K3LiMo6Se8 (space group #2), V_Se^0, Se-rich | ML-r2SCANh | defect formation enthalpy ΔH_f: 3.45 eV